| formula | symmetry | case | method | surface energy [J/m²] |
|---|---|---|---|---|
| In$_{8}$MoP$_{7}$F$_{48}$ | P$\bar{1}$, No. 2 | (01$\bar{1}$) face | ML-r²SCAN | 0.06 |
| PdSbO | P213 | (100) surface | ML-PBEsol | 0.52 |
| Mo$_{2}$SrSi$_{2}$C | P4/mmm, No. 123 | (001) face | ML-r²SCAN | 1.09 |
| Ca$_{3}$Sr$_{2}$Ge$_{2}$N$_{6}$ | C2/m, No. 12 | (11$\bar{2}$) face | ML-r²SCAN | 0.96 |
| Al$_{2}$Cu$_{4}$Ga$_{3}$ | P$\bar{3}$m1, No. 164 | (01$\bar{1}$2) face | ML-r²SCAN | 0.89 |
| Al$_{3}$Dy | P6$_{3}$/mmc, No. 194 | (30$\bar{3}$1) face | ML-r²SCAN | 1.36 |
| SnSrMg | P6$_{3}$mc, No. 186 | (10$\bar{1}$1) face | ML-r²SCAN | 0.77 |
| Al$_{14}$P$_{8}$S$_{9}$ | P2$_{1}$, No. 4 | (110) face | ML-r²SCAN | 0.76 |